Approximate values from a learned model for possibly hypothetical materials (not simulated directly).

hafnium molybdate (P2/c), (0 1 0)-oriented surface by ML-r2SCAN meta-GGA -> ionization potential 8.94 eV
Ba4As2O (P21/c), (10-2) surface by ML-r2SCAN meta-GGA -> ionization potential 2.33 eV
Na6InSb3 (Immm), (101) surface by ML-r2SCAN meta-GGA -> ionization potential 3.15 eV
ordered Cs0.5Li0.5Au (I-42d), (1 0 3)-oriented surface by ML-r2SCAN+rVV10 -> ionization potential 3.09 eV
Na2Cr2TiS6 (C2/m), (0 0 1)-oriented surface by ML-r2SCAN meta-GGA -> ionization potential 2.49 eV
Tb7PbI12 (R-3), (11-26)-oriented surface by ML-r2SCAN meta-GGA (remark: 4f levels left out) -> ionization potential 3.81 eV
Ca2ReO4 (P4/n), (0 0 1)-oriented surface by ML-r2SCAN meta-GGA -> ionization potential 3.03 eV
lead(II) tungstate (I41/a), (0 0 1)-oriented surface by ML-r2SCAN meta-GGA -> ionization potential 7.30 eV
LiCuF6 (R-3), (0001)-oriented surface by ML-r2SCAN+U+rVV10 -> ionization potential 9.69 eV
ThZr8Se18 (R-3m), (0001)-oriented surface by ML-r2SCAN+rVV10 -> ionization potential 6.15 eV
Sr4MgFe2O6S2 (P-4m2), (0 0 1)-oriented surface by ML-r2SCAN+U -> ionization potential 4.71 eV
Te2Se4 (P-1), (0 1 0)-oriented surface by ML-r2SCAN+rVV10 -> ionization potential 5.27 eV
spinel titanium(IV) nitride, (1 0 0)-oriented surface by ML-r2SCAN meta-GGA -> ionization potential 5.26 eV
Ca2As7I (P213), (1 1 0)-oriented surface by ML-r2SCAN meta-GGA -> ionization potential 5.03 eV
Y2CuHfO6 (Ibca), (1 0 0)-oriented surface by ML-r2SCAN+rVV10 -> ionization potential 5.39 eV
Ca2CuPTeSe3 (Pmn21), (010) surface by ML-r2SCAN meta-GGA -> ionization potential 4.95 eV
Ca7MgGe8O24 (Cm), (1 1 1)-oriented surface by ML-r2SCAN meta-GGA -> ionization potential 6.11 eV
tin(II) selenide (Ama2), (0 1 0)-oriented surface by ML-r2SCAN meta-GGA -> ionization potential 4.60 eV
Ni3ZrO5 (Cmcm), (1 3 1)-oriented surface by ML-r2SCAN meta-GGA -> ionization potential 4.93 eV
HfAl6Po2O15 (C2/c), (0 0 1)-oriented surface by ML-r2SCAN+rVV10 -> ionization potential 6.31 eV
LiCaPS4 (P21/m), (0 0 1)-oriented surface by ML-r2SCAN meta-GGA -> ionization potential 5.96 eV
Li6O(AsO4)Br (F-43m), (1 1 0)-oriented surface by ML-r2SCAN meta-GGA -> ionization potential 6.23 eV
LaMoN3 (Pca21), (0 1 0)-oriented surface by ML-r2SCAN meta-GGA -> ionization potential 5.47 eV
ordered BaTe0.2S0.8 (R-3m), (10-11)-oriented surface by ML-r2SCAN+D4 -> ionization potential 4.11 eV